Learned estimates of DFT results for materials that may not exist (not simulated directly).

CrGeTe₂(0001) surface in R3̄m by ML-r2SCAN => work function φ 4.63 eV
Sc(0001) on top of NaF(001) by ML-r2SCAN+rVV10 with HSE06 band edges => n-type SBH 1.52 eV
monolayer BiOBr on Pb(111) by ML-r2SCAN+rVV10 with HSE06 band edges (remark: this method failed a lab check) => n-type SBH -0.43 eV
C₇H₂AgI₃O₂ in P2₁/c by ML-HSE06 => estimated E_gap 3.11 eV
F₃Ga₂Y(001) surface in P4/mmm by ML-r2SCAN => specific surface energy 0.20 J/m2
Ca₂CrZn₅ in Cmcm by ML-r2SCAN => plasma energy ħω_p 2.96 eV
In0.3125Ga0.6875As0.6875P0.3125/In0.375Al0.25Ga0.375As on GaAs(001) by ML-HSE06+SOC (remark: this method failed a lab check) => valence-band edge of In₀.₃₁₂₅Ga₀.₆₈₇₅As₀.₆₈₇₅P₀.₃₁₂₅ above that of In₀.₃₇₅Al₀.₂₅Ga₀.₃₇₅As -0.05 eV
O₄PbSr₂ in P3̄m1 by ML-r2SCAN => shear elastic modulus 32.2 GPa
Ag(001) on CaZrO3(001) (orthorhombic perovskite structure) by ML-r2SCAN+rVV10 (remark: this method failed a lab check) => interfacial work of separation 0.84 J/m2
Cs2O in Fm-3m, (110) surface, from the bulk band edges by ML-HSE06 => ionization potential (IP) 2.49 eV
amorphous Zr0.7Pb0.3O2 on Si by ML-r2SCAN with hybrid band edges (remark: a learned potential made the glass; this method failed a lab check) => conduction band offset (Zr₀.₇Pb₀.₃O₂ relative to Si) 0.85 eV
CaNSnY₂ in P4/mmm by ML-r2SCAN => enthalpy of formation -1.18 eV per atom